Estimates, from a fitted model

Columns: ML-estimated lattice constant a [ångströms]; ML-estimated rigidity modulus [gigapascals]; ML-estimated characteristic Debye temperature [kelvins]; ML-estimated volume per atom [Å³]
Gd₂Al₂.₅₉₂₅In₀.₄₅₇₅Ge₃ [R3̄c]: 6.71, 40.7, 287, 20.5
Er₀.₉Ho₀.₁Fe₁₀Mo₂ [I4/mmm]: 7.65, 80, 400, 13.21
CdAuS4 [F-43m]: 7.72, 20.1, 214, 21.7
H₃ScV₂O₈ [P3̄m1]: 7.48, 27.6, 419, 11.50